* CaGe2P2 (space group P42mc), missing P atom: ML-DD-RSH-CAM (remark: further charges may be stable) trap level Et − Ev (+1/0) 0.46 eV